Estimated by a model fitted to DFT

ML-estimated HSE06 run on monoclinic ZrO2, Ta on Zr's site next to W on Zr's site finished: pair binding energy at total charge +2 = -0.08 eV
surrogate HSE06 run on wurtzite AlN, N vacancy beside a Cl atom occupying a N site finished: energy gain upon Cl_N(0) + v_N(-2) → Cl_N–v_N(-2) = 1.79 eV